formula  space group  case  theory  remark  result
InPd₂Pr  Fm3̄m, no. 225  (111) face  ML-r2SCAN  -  surface formation energy 1.14 J m-2
non-crystalline Ga₀.₂₄Al₀.₀₉As₀.₃₅Se₀.₀₄S₀.₂₈  -  -  ML-r²SCAN+D3  a learned potential made the glass  formation energy per atom -0.50 eV/atom
Ca5Si4As2H14O13  P21  -  ML-r²SCAN+rVV10  -  hole effective mass 4.9 mₑ
BF₄Ga  I4̄2m, no. 121  -  ML-HSE06  -  estimated bandgap 6.09 eV
Sb  P6₃/mmc, no. 194  Sb diffusion via vacancies, path: the easiest  ML-r²SCAN on a learned potential's paths  -  activation barrier for hopping 0.24 eV
AcRbSe₂  R3̄m, no. 166  -  ML-HSE06  -  estimated bandgap 3.25 eV
In₂Pb₅S₈  P3̄m1, no. 164  (0001) face  ML-r²SCAN+rVV10  -  surface formation energy 0.16 J m-2
non-crystalline SiZrOxNy (Si:Zr = 97:3, O:N = 62:38)  -  -  ML-r2SCAN  a learned potential made the glass  static dielectric constant ε_0 5.86
K(110) on PbWO₄(101)  -  -  ML-r²SCAN+rVV10  this method failed a lab check  ideal work of separation 0.58 J m-2
Ca₂Sb₁₅Sr₁₁Zn  Iba2, no. 45  -  ML-r²SCAN+rVV10  -  estimated bandgap 0.00 eV
defect chalcopyrite In₂Te₄Zn  -  Te hopping between interstitial positions, path: the easiest  ML-HSE06 on a learned potential's paths  -  activation barrier for hopping 0.48 eV
Ba2FeAgF8  I4/mmm  (100) surface  ML-r2SCAN  -  ionisation energy 6.03 eV
O₉Sb₂Sr₄  P321, no. 150  (011̄1) face  ML-r2SCAN  -  surface formation energy 0.97 J m-2
BeHfN₂  P3m1, no. 156  V_Be defect  ML-r²SCAN with HSE06 band edges  further charges may be stable  ε(+1/0) − E_v 0.49 eV
CsLi2Sb  Pmmn  (021) surface, from the bulk band edges  ML-r2SCAN  -  ionisation energy 2.89 eV
non-crystalline Sb₀.₀₉Te₀.₂₇Se₀.₆₄  -  -  ML-r²SCAN with HSE06's shift  a learned potential made the glass; this method failed a lab check  estimated optical band gap E_g from the Tauc plot 0.87 eV